Machine-learning estimates, not calculations

Crystal, Symmetry, Case, Functional, Remark, Result
zincblende boron nitride, #216, "Va_{B}-mediated Nb_{B} diffusion, q = -1", estimated r2SCAN meta-GGA, -, migration barrier 3.68 eV
zincblende Si0.5Ge0.5, -, "palladium–yttrium complex (Pd_{Si}–Y_{Ge}), ordered alloy phase", estimated HSE06 hybrid DFT, -, association energy (positive if bound) for (Pd_{Si}–Y_{Ge})^{0} from Pd_{Si}^{0} + Y_{Ge}^{0} 0.92 eV
zincblende boron arsenide, #216, "interstitial bromine diffusion, q = -1", ML-predicted r2SCAN meta-GGA, -, migration barrier 1.73 eV
alpha-quartz SiO2, P3221, Ca on Si's site next to P on Si's site, ML-predicted HSE06 hybrid DFT, shallow levels aren't counted, (1+/0) thermodynamic transition level above the valence band edge 1.54 eV
w-aluminum nitride, -, cadmium–manganese complex (Cd_{Al}–Mn_{i}), ML-predicted HSE06 hybrid DFT, -, association energy (positive if bound) for (Cd_{Al}–Mn_{i})^{1+} from Cd_{Al}^{1-} + Mn_{i}^{2+} 1.57 eV
cubic diamond (carbon), -, indium–nickel complex (In_{C}–Ni_{i}), ML-estimated HSE06 hybrid DFT, -, association energy (positive if bound) for (In_{C}–Ni_{i})^{1-} from In_{C}^{1-} + Ni_{i}^{0} 0.96 eV
monoclinic zirconia, #14, silicon–lithium complex (Si_{Zr}–Li_{i}), ML-estimated HSE06 hybrid DFT, shallow levels aren't counted, (1+/1-) thermodynamic transition level above the valence band edge 4.55 eV
tungstenite (tungsten disulfide), #194, rhenium–sodium complex (Re_{W}–Na_{i}), surrogate HSE06 hybrid DFT, -, association energy (positive if bound) for neutral defects 0.48 eV
bixbyite indium oxide, #206, "interstitial iron diffusion, q = 0", ML-predicted HSE06 hybrid DFT, -, migration barrier 0.8 eV
IGZO (InGaZnO4), #10, "arsenic–lithium complex (As_{In}–Li_{Zn}), ordered alloy phase", ML-estimated HSE06 hybrid DFT, -, association energy (positive if bound) for (As_{In}–Li_{Zn})^{1+} from As_{In}^{2+} + Li_{Zn}^{1-} 0.78 eV
rutile tin dioxide, #136, carbon–lithium complex (C_{Sn}–Li_{Sn}), ML-HSE06 hybrid DFT, shallow levels aren't counted, (2+/1+) thermodynamic transition level above the valence band edge 0.39 eV
quartz-type germanium dioxide, -, nitrogen–sulfur complex (N_{O}–S_{O}), surrogate HSE06 hybrid DFT, -, association energy (positive if bound) for (N_{O}–S_{O})^{2+} from N_{O}^{1+} + S_{O}^{1+} 1.79 eV